formula & method & remark & valence-band edge of the first layer above that of the second layer [eV] \\
\hline
interface of InAlAs (In fraction 0.4375) with In0.1875Al0.8125As0.75Sb0.25 grown on GaAs(001) & ML-HSE06 + SOC & this method failed a lab check & -0.3 \\
GaAs0.4375P0.375Sb0.1875/Si0.90625Sn0.09375 on Si0.5Ge0.5(001) & ML-HSE06 + SOC & this method failed a lab check & 0.2 \\